Output of a DFT surrogate.

Be₄SrLa₃O₁₂ [No. 229] by ML-DFT (r2SCAN) -> volume-specific absorption cross-section σ_abs/V of a small sphere in H₂O (700–1350 nm) 14.3 μm²/μm³
Y6Zn3Si18Pd2Pt9 [Imm2] by ML-DFT (r2SCAN) -> volume-specific absorption cross-section σ_abs/V of a small sphere in H₂O (700–1350 nm) 5.84 μm²/μm³
Y₆Al₂N [No. 225] by ML-DFT (r2SCAN) -> volume-specific absorption cross-section σ_abs/V of a small sphere in H₂O (700–1350 nm) 5.21 μm²/μm³
Al₆Te₄Mo₂Ir₃Ru₃ [No. 194] by ML-DFT (r2SCAN) -> volume-specific absorption cross-section σ_abs/V of a small sphere in H₂O (700–1350 nm) 4.51 μm²/μm³
Ca₄Pd₂Cu [No. 166] by ML-DFT (r2SCAN) -> volume-specific absorption cross-section σ_abs/V of a small sphere in H₂O (700–1350 nm) 5.59 μm²/μm³
CeAu₂Si₂ [No. 139] by ML-DFT (r2SCAN) -> volume-specific absorption cross-section σ_abs/V of a small sphere in H₂O (700–1350 nm) 5.61 μm²/μm³
Li4C3P [Cm] by ML-DFT (r2SCAN) -> volume-specific absorption cross-section σ_abs/V of a small sphere in H₂O (700–1350 nm) 14.1 μm²/μm³
Sc8ZrN6 [R-3] by ML-DFT (r2SCAN) -> volume-specific absorption cross-section σ_abs/V of a small sphere in H₂O (700–1350 nm) 8.9 μm²/μm³
Ba₁₂Ru₃Pt₃Au₂ [No. 11] by ML-DFT (r2SCAN) -> volume-specific absorption cross-section σ_abs/V of a small sphere in H₂O (700–1350 nm) 7.22 μm²/μm³
MgGa₄Al₃ [No. 51] by ML-DFT (r2SCAN) -> volume-specific absorption cross-section σ_abs/V of a small sphere in H₂O (700–1350 nm) 0.728 μm²/μm³
BaPd₅Al [No. 123] by ML-DFT (r2SCAN) -> volume-specific absorption cross-section σ_abs/V of a small sphere in H₂O (700–1350 nm) 6.15 μm²/μm³
Mg₂Al₄Ni₅HgIr [No. 139] by ML-DFT (r2SCAN) -> volume-specific absorption cross-section σ_abs/V of a small sphere in H₂O (700–1350 nm) 5.30 μm²/μm³